Compound	Space group	Theory	Remark	Result
amorphous Ge0.7La0.3O1.13N0.48 on 4H-SiC	-	ML-r2SCAN with hybrid band edges	a learned potential made the glass; this method failed a lab check	electron barrier 0.10 eV
Ti2IrSi2	No. 127	ML-r²SCAN	-	bulk modulus 197 GPa
Al3Ir in contact with a-ZrO2	-	ML-r²SCAN	a learned potential made the glass; this method failed a lab check	effective work function 3.65 eV
Ti5Co4Au(0 0 1) surface	No. 123	ML-RPBE	-	adsorption energy of H by RPBE -0.61 eV